# A fitted model's guesses for known or invented materials (not calculations)

Crystal & Functional & Remark & CBO (β-Al1.25In0.25Ga0.5O3 relative to β-AlIn0.5Ga0.5O3) [eV] \\
\hline
β-AlIn0.5Ga0.5O3/β-Al1.25In0.25Ga0.5O3 on β-AlGaO3(001) & an ML model of a dielectric-dependent hybrid + SOC & this method failed a lab check & 0.63 \\